- ilmenite-type CaSnO₃, La at the Ca position (La(Ca)): ML-HSE (remark: further charges may be stable) (+/0) charge transition level above the VBM 4.8 eV
- lanthanum zinc aluminum sulfide (La₃ZnAlS₇) (space group P6₃, No. 173), Ir at the Zn position (Ir(Zn)): ML-r²SCAN with HSE06 band edges (remark: further charges may be stable) (+/0) charge transition level above the VBM 1.4 eV
- In(SO₃)(OH) (space group P-1, No. 2), H vacancy defect (Vac(H)): ML-r²SCAN with HSE06 band edges (remark: further charges may be stable) (+/0) charge transition level above the VBM 1.1 eV
- In6WO12 (space group R-3), Sn on In's site: ML-r²SCAN with HSE06 band edges (remark: further charges may be stable) (+/0) charge transition level above the VBM 3.6 eV
- lead magnesium oxide (PbMg₂O₄) (space group P2₁/c, No. 14), Pb-on-O antisite (Pb(O)): ML-DD-RSH-CAM (remark: further charges may be stable) (+/0) charge transition level above the VBM 3.3 eV
- Ba₃Y₂C₉N₁₆ (space group I4/mcm, No. 140), C vacancy defect (Vac(C)): ML-r²SCAN with HSE06 band edges (remark: further charges may be stable) (+/0) charge transition level above the VBM 1.9 eV
- wurtz-stannite Cu₂CdSiSe₄, Hf at the Cd position (Hf(Cd)): ML-HSE (remark: further charges may be stable) (+/0) charge transition level above the VBM 1.2 eV
- PdCO₃ (space group C2/m, No. 12), Sb at the O position (Sb(O)): ML-HSE (remark: further charges may be stable) (+/0) charge transition level above the VBM 1.0 eV